Crystal & Space group & Theory & Highest polar longitudinal frequency [cm-1] \\
\hline
trigonal Ba$_2$CaTe$_3$ & P$\bar{3}$m1 & ML-r2SCAN and r2SCAN+rVV10 & 194 \\
tetragonal Mg$_4$VO$_5$ & I4/m & ML-r2SCAN+U and HSE06 & 702 \\